Surrogate-model predictions

I4/mcm Ta2B(101) on Pnma CaSnO3(100); ML-estimated r2SCAN+rVV10 (remark: this method failed a lab check: work of separation); work of separation: 3.91 J/m²